trigonal InPd2Te3 (#164) by ML-r2SCAN+rVV10 => shear modulus μ 23.1 GPa
orthorhombic Ac2Ca2O5 (#46) by ML-r2SCAN => shear modulus μ 43.5 GPa
tetragonal NiNa2O2 (#139) by ML-r2SCAN+U => shear modulus μ 27.0 GPa
hexagonal Gd2La3Sb3 (#193) by ML-r2SCAN => shear modulus μ 31.9 GPa
orthorhombic CoNbRb2K2O6 (#63) by ML-r2SCAN => shear modulus μ 20.8 GPa
Yb2PdSn (Amm2) by ML-r2SCAN => shear modulus μ 21.6 GPa
triclinic Cr2NiCuO8 (#2) by ML-r2SCAN+U+rVV10 => shear modulus μ 42.3 GPa
tetragonal MnNi2Si (#139) by ML-r2SCAN => shear modulus μ 64 GPa
La3Co2B2P3 (I4/mmm) by ML-r2SCAN => shear modulus μ 63 GPa
K2Mn5Nb2C2O17 (Pccn) by ML-r2SCAN+U => shear modulus μ 38.9 GPa
tetragonal Pt2Ag12Ga3In3Y3 (#123) by ML-r2SCAN => shear modulus μ 27.4 GPa
Ca3Hf9Ti2CrS24 (C2) by ML-r2SCAN+rVV10 => shear modulus μ 27.0 GPa
monoclinic Sc9Co5B6Ir3 (#13) by ML-r2SCAN => shear modulus μ 86 GPa
Ba7HfN6 (Ibam) by ML-r2SCAN => shear modulus μ 19.1 GPa
monoclinic In10Cd4CuPb5Li4Se24 (#14) by ML-r2SCAN+rVV10 => shear modulus μ 23.1 GPa
cubic Sn3Zn3TlAs7 (#221) by ML-r2SCAN+rVV10 => shear modulus μ 29.4 GPa
orthorhombic Cr2ZrGe6 (#21) by ML-r2SCAN => shear modulus μ 81 GPa
orthorhombic GaAg2BO4 (#31) by ML-r2SCAN => shear modulus μ 34.2 GPa
orthorhombic LiCa2O3 (#39) by ML-r2SCAN => shear modulus μ 55 GPa
LaYbSe3 (Cmcm) by ML-r2SCAN+rVV10 => shear modulus μ 27.9 GPa
cubic SnCdBa2 (#225) by ML-r2SCAN+rVV10 => shear modulus μ 20.0 GPa
rhombohedral Pt6Mn13Sb13 (#146) by ML-r2SCAN => shear modulus μ 32.5 GPa
monoclinic SnSc2Te4 (#12) by ML-r2SCAN => shear modulus μ 20.6 GPa
orthorhombic Mg2CuF6 (#64) by ML-r2SCAN => shear modulus μ 47.3 GPa
trigonal MoMnTiO6 (#163) by ML-r2SCAN+U => shear modulus μ 70 GPa
Sc16CoW7O48 (P1) by ML-r2SCAN => shear modulus μ 77 GPa
BaBeH4 (P42/nmc) by ML-r2SCAN => shear modulus μ 23.4 GPa
tetragonal Pd5GeBi (#123) by ML-r2SCAN => shear modulus μ 37.8 GPa
monoclinic Zn14AlY37Te8 (#5) by ML-r2SCAN => shear modulus μ 33.6 GPa
monoclinic CaZn5Co6 (#10) by ML-r2SCAN => shear modulus μ 50 GPa
cubic La4Si4O5P6 (#198) by ML-r2SCAN => shear modulus μ 37.4 GPa
Ti7Sn4 (C2/m) by ML-r2SCAN => shear modulus μ 53 GPa